orthorhombic CaPt3O6 (space group No. 65) / ML-r²SCAN / bulk modulus K 208 GPa